Estimated by a model fitted to DFT

Formula	Theory	Remark	Interfacial work of separation [J m-2]
orthorhombic HfGe₂ (010)/cubic NaH (100)	surrogate r2SCAN+rVV10	this method failed a lab check: work of separation	0.86
hexagonal Zr₅Al₃C (101̄0)/cubic Li₂O (111)	surrogate r2SCAN+rVV10	this method failed a lab check: work of separation	0.69
I-42d MgSiAs2(001) on Pm-3m KTaO3(110)	surrogate r2SCAN+rVV10	-	1.36
tetragonal Zr₃Te (100)/cubic CuS₂ (100)	surrogate r2SCAN+rVV10	-	4.09
monoclinic Co₂Al₉ (101)/trigonal Hf₂N₂S (0001)	surrogate r2SCAN+rVV10	this method failed a lab check: work of separation	2.03
R-3c LaCuO3(10-14) on P21/c La2Si2O7(011)	surrogate r2SCAN+rVV10	this method failed a lab check: work of separation	0.93
hexagonal WC (101̄0)/cubic Ag (111)	surrogate r2SCAN+rVV10	-	2.35
cubic Ni₃Si (100)/tetragonal Zr₅Te₄ (110)	surrogate r2SCAN+rVV10	-	2.54
cubic TiC (100)/cubic Ca (100)	surrogate r2SCAN+rVV10	-	1.69
cubic Na (111)/monoclinic TaON (100)	surrogate r2SCAN+rVV10	this method failed a lab check: work of separation	1.24
hexagonal Co (0001)/rhombohedral Y₂C (0001)	surrogate r2SCAN+rVV10	-	3.41
orthorhombic CaSO₄ (100)/tetragonal AgInSe₂ (101)	surrogate r2SCAN+rVV10	-	0.27
cubic PtIn₂ (111)/orthorhombic Sb₂S₃ (100)	surrogate r2SCAN+rVV10	this method failed a lab check: work of separation	0.46
cubic Li (110)/hexagonal Hf₅Ge₃ (101̄0)	surrogate r2SCAN+rVV10	-	2.05
tetragonal TiAl₃ (101)/W (110) [Im3̄m]	surrogate r2SCAN+rVV10	-	4.28
cubic PrB₆ (111)/cubic Au (100)	surrogate r2SCAN+rVV10	-	1.86